{"compound": "tetragonal FeOs₄Pt", "space_group": "P4/mmm", "method": "ML-r2SCAN meta-GGA", "shear modulus G [GPa]": 183}
{"compound": "CsSb5S8", "space_group": "Cm", "system": "Ba on Cs's site", "method": "ML-r2SCAN+rVV10 with HSE06 band edges", "remark": "further charges may be stable", "(+1/0) CTL above the VBM [eV]": 1.82}
{"compound": "junction between GaSb and In₀.₈₁₂₅Ga₀.₁₈₇₅As₀.₈₇₅Sb₀.₁₂₅, (110) orientation, at the in-plane lattice constant of GaSb", "method": "ML-HSE06 with spin–orbit coupling", "remark": "this method failed a lab check", "CBO (second layer − the first layer) [eV]": -0.94}
{"compound": "I-4 Cu₂ZnSnSe₄(100) grown on R-3m Ba₃V₂O₈(01-12)", "method": "ML-r2SCAN+rVV10 with HSE06 band edges", "VBO (film − the substrate) [eV]": 2.71}
{"compound": "Y12Mn5Ge18Rh22", "space_group": "P3m1", "system": "(10-10) surface", "method": "ML-r2SCAN meta-GGA", "surface formation energy [J/m^2]": 1.65}
{"compound": "a-TiNbZnOx (Ti:Nb:Zn = 65:25:10)", "method": "ML-r2SCAN with HSE06's shift", "remark": "a learned potential made the glass; this method failed a lab check", "predicted band gap energy by the Tauc method [eV]": 4.06}
{"compound": "La4C5", "space_group": "P1", "system": "(111) surface", "method": "ML-r2SCAN+rVV10", "surface formation energy [J/m^2]": 0.96}
{"compound": "a-GeTiNbSiOx (Ge:Ti:Nb:Si = 54:35:8:3)", "method": "ML-r2SCAN+rVV10", "remark": "a learned potential made the glass", "E-modulus [GPa]": 63}